Estimated by a model fitted to DFT

According to ML-r2SCAN+rVV10, Co$_2$B(110) (I4/mcm)/NbIr(100) (P4/mmm) has a work of separation of 4.96 J/m².

At the ML-r2SCAN+rVV10 level, Ti$_9$Se$_2$(010) (Pbam)/Ti$_3$AlN(110) (Pm$\bar{3}$m) shows a work of separation of 3.2 J/m².